Neural-network predictions for known or invented materials

With ML-r2SCAN+rVV10, we obtain for C$_{18}$H$_{20}$CdP$_{6}$O$_{8}$ in P$\bar{1}$ an average electron effective mass of 6 m₀. Calculations on CuZn(110) on SnO2(101) (rutile structure) with ML-r2SCAN+rVV10 with HSE06 band edges yield an electron injection barrier of -0.1 eV. With ML-DFT (r2SCAN), we obtain for the (01$\bar{1}$1) surface of Ba$_{2}$SnO$_{3}$ in P$\bar{3}$m1 (from the bulk band edges) an ionization potential of 3.2 eV. Calculations on Pnma CoB(210) on a Fm$\bar{3}$m Pd(110) substrate with ML-r2SCAN+rVV10 (remark: this method failed a lab check) yield an ideal work of separation of 3.9 J m⁻².